Machine-learning estimates, not calculations

{"formula": "tetragonal CaO2(001)/trigonal SrGeTeO6(11-20) stack", "xc": "ML-estimated r²SCAN+rVV10", "work per unit area to separate the interface into two free surfaces [J m⁻²]": 0.73}
{"formula": "tetragonal Ir3Si(001)/cubic CoSi(110) stack", "xc": "ML-estimated r²SCAN+rVV10", "work per unit area to separate the interface into two free surfaces [J m⁻²]": 4.34}
{"formula": "cubic SrPd2(100)/hexagonal Nb2GaC(0001) stack", "xc": "ML-estimated r²SCAN+rVV10", "work per unit area to separate the interface into two free surfaces [J m⁻²]": 3.47}
{"formula": "fcc Ag(110)/tetragonal Nb3Si2(100) stack", "xc": "ML-estimated r²SCAN+rVV10", "work per unit area to separate the interface into two free surfaces [J m⁻²]": 2.49}
{"formula": "cubic RbHgF3(100)/rhombohedral NaTlO2(10-14) stack", "xc": "ML-estimated r²SCAN+rVV10", "work per unit area to separate the interface into two free surfaces [J m⁻²]": 1.12}
{"formula": "tetragonal TiAl3(001)/monoclinic LaTaO4(001) stack", "xc": "ML-estimated r²SCAN+rVV10", "remark": "this method failed a lab check: work of separation", "work per unit area to separate the interface into two free surfaces [J m⁻²]": 1.36}
{"formula": "Rh(111) on B-ended MoB2(0001) (rhombohedral MoB2 structure)", "xc": "ML-estimated r²SCAN+rVV10", "remark": "this method has passed no lab check, and failed one on pairs that react", "reversible work per unit area to separate the interface into two free surfaces [J m⁻²]": 4.8}
{"formula": "cubic RhSi(110)/C15 NdPt2(110) stack", "xc": "ML-estimated r²SCAN+rVV10", "work per unit area to separate the interface into two free surfaces [J m⁻²]": 3.15}